Calculated results with some random noise added

crystal; symmetry; case; method; remark; result
2H-MoS2; -; (v_Mo + F_S) complex; approximate HSE06; -; Eb for (F_S-v_Mo)′′ from F_S^× + v_Mo′′ (isolated defects minus complex) 1.94 eV
HfO2; Pca21; C on O's site next to C on O's site; approximate HSE06; a level of C_O–C_O may be missing; Eb for (C_O-C_O)′ from C_O′ + C_O^× (isolated defects minus complex) 4.24 eV
tetragonal SnO; P4/nmm, no. 129; Co_i diffusion, q = +1, unpaired electrons: 2; approximate HSE06; -; Em in the (0 0 1) plane 0.43 eV
zinc-blende CdTe; F-43m; As on Te's site next to In on Cd's site; approximate HSE06; -; Eb for neutral defects (isolated defects minus complex) 2.01 eV
ZnTe; F-43m; N on Te's site next to a vacancy of Zn; approximate HSE06; N_Te–v_Zn can rearrange into a lower defect; Eb for (N_Te-v_Zn)′′ from N_Te′ + v_Zn′ (isolated defects minus complex) 0.1 eV
monoclinic ZrO2; P21/c, no. 14; vacancy-mediated Ta diffusion on the Zr sublattice, q = -3; approximate HSE06; -; barrier to migration in the [0 0 1] direction 3.22 eV
β-Ga2O3; C2/m; Li on Ga's site next to Li on Ga's site; approximate HSE06; -; (0/−) charge transition level below the CBM 2.01 eV
hcp Co; P63/mmc, no. 194; vacancy-mediated Ge diffusion on the Co sublattice; approximate r2SCAN; -; E_mig for 3D diffusion 0.34 eV
rhombohedral LaAlO3; R-3c; Si on Al's site next to Sr on La's site; approximate HSE06; -; Eb for Fermi level at the conduction band minimum (isolated defects minus complex) 0.42 eV
HfZrO4; Pc, no. 7; (Sc_Hf + Al_Hf) complex, an ordered alloy; approximate HSE06; -; Eb for Fermi level at the conduction band minimum (isolated defects minus complex) 0.02 eV
theta-Al2O3; -; (H_i + Mg_Al) complex; approximate HSE06; -; Eb for Fermi level at the valence band maximum (isolated defects minus complex) -0.2 eV
TiSi2; Fddd; In migration by the vacancy mechanism, C54, on Ti's site, paired with a vacancy of Ti; approximate r2SCAN; -; barrier to migration in the [1 0 1] direction 3.88 eV
zincblende ZnS; F-43m, no. 216; Cr_i diffusion, q = +1, unpaired electrons: 5; approximate r2SCAN; -; E_mig for 3D diffusion 0.99 eV
rutile SnO2; -; (v_O + Sb_Sn) complex; approximate HSE06; -; Eb for (Sb_Sn-v_O)^• from Sb_Sn^• + v_O^× (isolated defects minus complex) 0.69 eV
β-Si3N4; -; (H_i + O_N) complex; approximate HSE06; the host may rearrange around O_N–H_i(0); Eb for Fermi level in the middle of the gap (isolated defects minus complex) 1.8 eV
anatase TiO2; I41/amd; F on O's site next to N on O's site; approximate HSE06; "F_O–N_O(+6) has rearranged away from the named sites; F_O–N_O(+6) may not be converged"; (6+/0) charge transition level above the VBM 2.18 eV
tungstenite (WS2); P63/mmc, no. 194; (Nb_W + C_S) complex; approximate HSE06; -; Eb for (C_S-Nb_W)′ from C_S^× + Nb_W′ (isolated defects minus complex) -0.05 eV
wurtzite AlN; P63mc; Hf on Al's site next to a vacancy of N; approximate HSE06; -; (3+/2+) charge transition level above the VBM 1.01 eV
Ni; -; vacancy-mediated Cu diffusion on the Ni sublattice; approximate r2SCAN; -; E_mig for 3D diffusion 1.46 eV
4H-SiC; -; (Si_C + Cl_C) complex; approximate HSE06; -; Eb for (Cl_C-Si_C)^× from Cl_C^× + Si_C^× (isolated defects minus complex) -0.4 eV
wurtzite GaN; P63mc; C on Ga's site next to Mg on Ga's site; approximate HSE06; -; Eb for (C_Ga-Mg_Ga)^• from C_Ga^•• + Mg_Ga′ (isolated defects minus complex) 1.46 eV
antiferrodistortive SrTiO3; -; (v_Ti + v_O) complex; approximate HSE06; "sensitive to the host's soft mode; the perfect host can distort, which the reference lacks; the host may rearrange around v_O–v_Ti(+1)"; (+/2−) charge transition level below the CBM 2.02 eV
rutile GeO2; P42/mnm, no. 136; Si_i diffusion, q = +2; approximate HSE06; At the lowest form or the saddle a carrier is only weakly bound, and spreads over much of the supercell; barrier to migration in the [0 0 1] direction 1.94 eV
GaAs; -; (Cu_Ga + As_Ga) complex; approximate HSE06; at or just beyond a band edge in HSE06; (−/2−) charge transition level above the VBM 1.38 eV